Output of a DFT surrogate for possibly hypothetical materials (not simulated directly):

| Crystal | Space group | Theory | Reflectance at 450 nm [%] |
|---|---|---|---|
| Rh4SiB | C2/c | ML-r2SCAN meta-GGA | 50.5 |
| YAl5CrCuRh5 | Imma | ML-r2SCAN meta-GGA | 49.6 |